Properties predicted by machine learning for materials that may not exist (not simulated directly)

FeCo3Pt (space group P21/m) by ML-r2SCAN => Drude plasma energy ħΩ_p 5.4 eV
Sr3ScInSb4 (space group Cc), (20-1) surface by ML-r2SCAN+rVV10 => ionisation energy 3.8 eV